{"compound": "Ga4O5F2(20-1) slab", "space_group": "C2/m", "system": "from the bulk band edges", "method": "ML-HSE06", "ionisation energy [eV]": 10.23}
{"compound": "BaSnO3/CaZrO3 heterojunction, pseudomorphic on PbHfO3(001)", "method": "an ML model of a dielectric-dependent hybrid+SOC", "remark": "this method failed a lab check", "valence band offset E_v(BaSnO3) − E_v(CaZrO3) [eV]": -0.14}
{"compound": "Fm-3m TaC(100) on Fm-3m Li2O(111), fit 2", "method": "ML-r2SCAN+rVV10 with HSE06 band edges", "remark": "this method failed a lab check", "electron barrier height [eV]": 3.75}
{"compound": "Au(111) bonded to ScN(001)", "method": "ML-r2SCAN+rVV10", "remark": "this method failed a lab check", "W_sep [J/m^2]": 1.34}
{"compound": "ML BiOCl supported on HfN(100)", "method": "ML-r2SCAN+rVV10", "work per unit area to rigidly separate the interface [J/m^2]": 1.18}
{"compound": "Y5Al2Rh2Au9", "space_group": "Cmce", "method": "ML-r2SCAN", "estimated band gap [eV]": 0.00}
{"compound": "Sc3Mg3Ir2(10-12) slab", "space_group": "P-62m", "method": "ML-r2SCAN", "surface energy γ [J/m^2]": 1.19}
{"compound": "copper germanium sulfide (Cu2GeS3)", "space_group": "Cc", "system": "H(i) center", "method": "an ML model of the study of a defect (r2SCAN, against HSE06's band edges)", "remark": "further charges may be stable", "ΔH_f of the defect at E_F = E_VBM + E_g/2 in its most favorable growth limit [eV]": 1.68}
{"compound": "YAgGe2Se4", "space_group": "Fmm2", "method": "ML-r2SCANh", "ΔH_f [eV atom⁻¹]": -0.80}
{"compound": "Y3WO6(BO3)", "space_group": "P63", "method": "ML-HSE06", "high-frequency relative permittivity": 3.86}
{"compound": "Zr3MnV6Cu5Ge", "space_group": "P4/mmm", "method": "ML-r2SCAN", "ΔH_f [eV atom⁻¹]": -0.14}
{"compound": "molybdenum sulfide selenide (MoSeS)", "space_group": "R3m", "system": "Br(S) center", "method": "ML-HSE06", "remark": "further charges may be stable", "(+/0) level relative to the valence band maximum [eV]": 1.05}